Note: every value here is a machine-learned estimate of the named method's result; none was calculated or measured. Some random noise has been added.

The value we adopt for the ML-estimated HSE06 association energy (energy released on pairing, with all species neutral) of Al substituting for Ge in the first coordination shell of Au at an interstitial site in SiGe (F-43m) is 1.1 eV.
The ML-estimated HSE06 number for the incremental binding energy (separate cluster and interstitial minus the combined complex, all neutral) of a single AlV defect in Si (Fd-3m) with an interstitial Al atom attached is 4.66 eV.
Question: For Na occupying one Si site as a nearest neighbour of one B atom in place of a host Si atom in SiGe, what is the pair binding strength (energy by which the neutral pair lies below its separate neutral constituents) in ML-estimated HSE06? Answer: 0.7 eV.
[ML-estimated HSE06] The pair binding energy (energy of the isolated neutral defects minus that of the neutral pair) for substitutional S on the Si site adjacent to interstitial Na in silicon is 1.0 eV.
ML-estimated HSE06 predicts the pair binding strength (energy by which the neutral pair lies below its separate neutral constituents) for the first-neighbour pair formed by Nb at a site normally held by Ge and the Ge vacancy in SiGe (F-43m) to be 2.62 eV.
The ML-estimated HSE06 functional places the attachment energy (one extra neutral interstitial joining a neutral cluster, positive if bound) for one W atom in an interstitial position added to the vacancy-dopant cluster C3V in germanium at 4.9 eV.
In ML-estimated HSE06, the neutral-pair binding energy (positive when the pair is more stable than its separate neutral parts) associated with Si (Fd-3m) with Ru at an interstitial site sitting right next to La on the Si sublattice is about 2.64 eV.
For substitutional Be on the Ge site and the Pt_Ge substitutional defect on neighbouring sites in SiGe (F-43m) (remark: all defects neutral), the defect-defect binding energy at the ML-estimated HSE06 level of theory is about 0.2 eV.
